Estimates for ideal, clean interfaces

tetragonal InBi (102) deposited on rhombohedral Fe<sub>2</sub>O<sub>3</sub> (01-12) | ML-estimated r2SCAN+rVV10 (remark: this method failed a lab check: work of separation) | work of interfacial separation 0.67 J/m²
I4/mmm In(001) on Cmc21 Rb2Se3(110) | ML-estimated r2SCAN+rVV10 (remark: this method failed a lab check: work of separation) | work of interfacial separation 0.44 J/m²
C15 PrPt<sub>2</sub> (111) deposited on CaF2-type NiSi<sub>2</sub> (111) | ML-estimated r2SCAN+rVV10 | work of interfacial separation 3.06 J/m²
hexagonal Nb<sub>5</sub>N<sub>6</sub> (0001) deposited on hexagonal LaCu<sub>2</sub> (10-10) | ML-estimated r2SCAN+rVV10 | work of interfacial separation 2.57 J/m²